Properties predicted by machine learning (not simulated directly):

Within ML-r²SCAN+rVV10, tetragonal Al1 Ni1 Sc1 Se4 (P4/nmm, no. 129) is found to have a cell volume per atom of 21.8 Å3/atom.
Within ML-r²SCAN+U, triclinic Mo2 O5 (P-1, no. 2) is found to have a cell volume per atom of 13.1 Å3/atom.
Ta2ScPdCu2In2 (P-4m2) was studied in ML-r²SCAN, where its cell volume per atom equals 16.9 Å3/atom.
Within ML-r²SCAN, monoclinic Ag8 Eu1 (C2/c, no. 15) is found to have a cell volume per atom of 19.6 Å3/atom.
Within ML-r²SCAN, rhombohedral Al1 Ca2 Nb1 O6 (R3, no. 146) is found to have a cell volume per atom of 11.4 Å3/atom.
tetragonal Ge1 Nd5 S4 (I4/m, no. 87) was studied in ML-PBEsol, where its cell volume per atom equals 24.0 Å3/atom.
Within ML-r²SCAN+rVV10, tetragonal ordered Al0.6Ga0.4Sb (I4/mmm, no. 139) is found to have a cell volume per atom of 27.1 Å3/atom.
Within ML-r²SCANh, orthorhombic Be1 Hf3 Mg2 N6 (Cmm2, no. 35) is found to have a cell volume per atom of 10.9 Å3/atom.
Within ML-r²SCAN, NaZnGaF6 (P-1) is found to have a cell volume per atom of 12.3 Å3/atom.
K12Ba5I16Cl3O3 (P-1) was studied in ML-r²SCAN+rVV10, where its cell volume per atom equals 38.4 Å3/atom.
tetragonal Mn1 Sn2 Ti2 (P4/mbm, no. 127) was studied in ML-r²SCAN, where its cell volume per atom equals 19.3 Å3/atom.
Within ML-r²SCAN, Ag2S8Ge (P4/mmm) is found to have a cell volume per atom of 23.2 Å3/atom.
Within ML-r²SCAN, triclinic Li4 Pb1 Se8 Sn1 Zn2 (P-1, no. 2) is found to have a cell volume per atom of 24.9 Å3/atom.
Nb4Au3 (P6/mmm) was studied in ML-r²SCAN, where its cell volume per atom equals 17.7 Å3/atom.
Zn2TiTe4 (Cmcm) was studied in ML-HSE06, where its cell volume per atom equals 29.6 Å3/atom.
orthorhombic As2 S2 Sr5 (Ima2, no. 46) was studied in ML-r²SCAN+rVV10, where its cell volume per atom equals 31.1 Å3/atom.
Within ML-r²SCAN, orthorhombic Ge2 K2 N2 O1 S1 (Pca2_1, no. 29) is found to have a cell volume per atom of 18.5 Å3/atom.
Within ML-r²SCAN+rVV10, Na3ScO3 (R-3) is found to have a cell volume per atom of 12.9 Å3/atom.
orthorhombic C4 Pd1 Ti2 (Ibam, no. 72) was studied in ML-r²SCAN, where its cell volume per atom equals 10.4 Å3/atom.
Within ML-r²SCAN, rhombohedral In3 Pd2 (R-3, no. 148) is found to have a cell volume per atom of 20.1 Å3/atom.
Within ML-HSE06+D3, trigonal Ga1 In1 S2 Te1 (P-3m1, no. 164) is found to have a cell volume per atom of 25.3 Å3/atom.
monoclinic K3 O6 Pa1 Sr2 (C2/m, no. 12) was studied in ML-r²SCAN, where its cell volume per atom equals 17.7 Å3/atom.
Within ML-r²SCAN+rVV10, triclinic Be1 Cd1 Mg1 S3 (P1, no. 1) is found to have a cell volume per atom of 19.9 Å3/atom.
Within ML-r²SCAN+rVV10, cubic Ga1 Gd1 Pd1 (F-43m, no. 216) is found to have a cell volume per atom of 20.8 Å3/atom.
rhombohedral Dy4 Ni1 Sb2 (R-3m, no. 166) was studied in ML-r²SCAN, where its cell volume per atom equals 26.4 Å3/atom.
triclinic C28H40NiO2V2 (P-1, no. 2) was studied in ML-r²SCAN+rVV10, where its cell volume per atom equals 8.60 Å3/atom.
Within ML-r²SCAN, Tl8NiPu7Te16 (P-4) is found to have a cell volume per atom of 34.6 Å3/atom.
tetragonal Ag1 Al1 Y1 Zn1 (P4/mmm, no. 123) was studied in ML-r²SCAN, where its cell volume per atom equals 19.1 Å3/atom.
Within ML-r²SCAN+rVV10, tetragonal Cu2 Ga1 Mn1 Te4 (I-42m, no. 121) is found to have a cell volume per atom of 27.4 Å3/atom.
Within ML-r²SCAN, Tl2BiSe (C2) is found to have a cell volume per atom of 32.3 Å3/atom.
tetragonal Ag5 Al2 Cd4 S12 V1 (P-4, no. 81) was studied in ML-r²SCAN, where its cell volume per atom equals 23.0 Å3/atom.
Mn3RuInSb5 (Cmmm) was studied in ML-r²SCAN+rVV10, where its cell volume per atom equals 22.0 Å3/atom.